Calculated results with some random noise added

At the approximate HSE06 level, Si on Hf's site next to Ta on Hf's site in monoclinic HfO2 shows a CBM-referenced depth of ε(+2/+1) of 5.19 eV.